| Formula | Symmetry | Theory | Result |
|---|---|---|---|
| monoclinic RbTlGa$_2$Te$_3$ | C2/m | ML-r2SCAN meta-GGA | average linear thermal expansion coefficient at room temperature 22.0 ×10⁻⁶ K⁻¹ |
| orthorhombic BiCuZrS$_4$ | Imma | ML-r2SCAN meta-GGA | average linear thermal expansion coefficient at room temperature 12.1 ×10⁻⁶ K⁻¹ |
| A15 Cr$_3$Ge | - | ML-r2SCAN meta-GGA | average linear thermal expansion coefficient at room temperature 15.8 ×10⁻⁶ K⁻¹ |
| orthorhombic ZnSnAsP | I2$_1$2$_1$2$_1$ | ML-r2SCAN, quasi-harmonic to first order | r²SCAN orientation-averaged coefficient of linear thermal expansion at room temperature 6.5 ×10⁻⁶ K⁻¹ |
| orthorhombic Nb$_3$Se$_4$O$_2$ | Amm2 | ML-r2SCAN+rVV10, quasi-harmonic to first order | r²SCAN orientation-averaged coefficient of linear thermal expansion at room temperature 10.0 ×10⁻⁶ K⁻¹ |
| Na2AgAlP2 | Ibam | ML-r2SCAN meta-GGA | average linear thermal expansion coefficient at room temperature 21.7 ×10⁻⁶ K⁻¹ |
| rhombohedral ordered Mg$_{0.5}$Cd$_{0.5}$O | R$\bar{3}$m | ML-r2SCAN, quasi-harmonic to first order | r²SCAN orientation-averaged coefficient of linear thermal expansion at room temperature 12.2 ×10⁻⁶ K⁻¹ |
| hexagonal V$_2$AlC (vanadium aluminium carbide) | P6$_3$/mmc | ML-r2SCAN meta-GGA | average linear thermal expansion coefficient at room temperature 6.9 ×10⁻⁶ K⁻¹ |